Values estimated by a neural network for real and hypothetical materials (not simulated directly):

compound & space group & functional & figure of merit ρλ along the optimal transport axis [×10⁻¹⁶ Ω m²] \\
\hline
In3Zn2 & I4/mmm, no. 139 & ML-r2SCAN & 7.8 \\